Predictions of a model fitted to DFT for known or invented materials (not first-principles results):

Formula  Space group  Theory  Result
K2(NO2)(NO3)  P-1  ML-r2SCAN  mean linear thermal expansion at 300 K 34 ppm/K
monoclinic rubidium ditungstate  C2/c  ML-r2SCAN, quasi-harmonic to first order  mean linear thermal expansion at 300 K by r2SCAN 19 10⁻⁶/K
cubic PmPd4Hg  F-43m  ML-r2SCAN, quasi-harmonic to first order  mean linear thermal expansion at 300 K by r2SCAN 13 10⁻⁶/K
Sm9Zr2Zn3O5  Cmcm  ML-r2SCAN, quasi-harmonic to first order  mean linear thermal expansion at 300 K by r2SCAN 11 10⁻⁶/K
hexagonal AuGa  P63/mmc  ML-r2SCAN  mean linear thermal expansion at 300 K 17 ppm/K
tetragonal AgCuAl2Te4  I-4  ML-r2SCAN, quasi-harmonic to first order  mean linear thermal expansion at 300 K by r2SCAN 8 10⁻⁶/K
monoclinic Tl4Ag3PS7  Cc  ML-r2SCAN  mean linear thermal expansion at 300 K 20 ppm/K
rhombohedral VInO2  R-3m  ML-r2SCAN, quasi-harmonic to first order  mean linear thermal expansion at 300 K by r2SCAN 10 10⁻⁶/K
trigonal LaBiTeO6  P312  ML-r2SCAN, quasi-harmonic to first order  mean linear thermal expansion at 300 K by r2SCAN 5 10⁻⁶/K
trigonal SrP4PdRh  P3m1  ML-r2SCAN  mean linear thermal expansion at 300 K 10 ppm/K
TiTa3N4  Pm-3m  ML-r2SCAN  mean linear thermal expansion at 300 K 8 ppm/K
rhombohedral Cs6Ca4GeF18  R-3  ML-r2SCAN, quasi-harmonic to first order  mean linear thermal expansion at 300 K by r2SCAN 24 10⁻⁶/K
tetragonal NbAlSb  P4/nmm  ML-r2SCAN+rVV10, quasi-harmonic to first order  mean linear thermal expansion at 300 K by r2SCAN 8 10⁻⁶/K
triclinic Al2TaO5  P1  ML-r2SCAN  mean linear thermal expansion at 300 K 5 ppm/K
YFe4Mg2  P42/mnm  ML-r2SCAN, quasi-harmonic to first order  mean linear thermal expansion at 300 K by r2SCAN 13 10⁻⁶/K
hexagonal Ca5Hf8Cu2NiHg12  P-6m2  ML-r2SCAN, quasi-harmonic to first order  mean linear thermal expansion at 300 K by r2SCAN 14 10⁻⁶/K
rhombohedral Ti2RhC  R-3m  ML-r2SCAN  mean linear thermal expansion at 300 K 8 ppm/K
triclinic MnNb7Ge36  P-1  ML-r2SCAN, quasi-harmonic to first order  mean linear thermal expansion at 300 K by r2SCAN 10 10⁻⁶/K
monoclinic La6N5  C2/m  ML-r2SCAN  mean linear thermal expansion at 300 K 9 ppm/K
YMo4N5  P2/c  ML-r2SCAN, quasi-harmonic to first order  mean linear thermal expansion at 300 K by r2SCAN 6 10⁻⁶/K
trigonal HfTi3N4  P-3m1  ML-r2SCAN, quasi-harmonic to first order  mean linear thermal expansion at 300 K by r2SCAN 7 10⁻⁶/K
V3Ti3Al2  Ia-3d  ML-r2SCAN, quasi-harmonic to first order  mean linear thermal expansion at 300 K by r2SCAN 9 10⁻⁶/K
413 MAX phase AlTi4N3  -  ML-r2SCAN, quasi-harmonic to first order  mean linear thermal expansion at 300 K by r2SCAN 7 10⁻⁶/K
cubic Fe20Al3Th6  Fm-3m  ML-r2SCAN  mean linear thermal expansion at 300 K 13 ppm/K
YCo3GeB  P6/mmm  ML-r2SCAN  mean linear thermal expansion at 300 K 9 ppm/K
orthorhombic AuZrRu  Pnma  ML-r2SCAN, quasi-harmonic to first order  mean linear thermal expansion at 300 K by r2SCAN 10 10⁻⁶/K
Ce3ScMo3N5  Pm  ML-r2SCAN, quasi-harmonic to first order  mean linear thermal expansion at 300 K by r2SCAN 7 10⁻⁶/K
monoclinic HfAl9Ge3  P21/m  ML-r2SCAN  mean linear thermal expansion at 300 K 15 ppm/K
Zr2Zn2Sn  P4/mbm  ML-r2SCAN, quasi-harmonic to first order  mean linear thermal expansion at 300 K by r2SCAN 11 10⁻⁶/K
monoclinic La4CSeS2  P2/m  ML-r2SCAN, quasi-harmonic to first order  mean linear thermal expansion at 300 K by r2SCAN 10 10⁻⁶/K
monoclinic dichromium carbide  P21/m  ML-r2SCAN, quasi-harmonic to first order  mean linear thermal expansion at 300 K by r2SCAN 8 10⁻⁶/K
orthorhombic CaMn2Ge2  Pmmm  ML-r2SCAN  mean linear thermal expansion at 300 K 16 ppm/K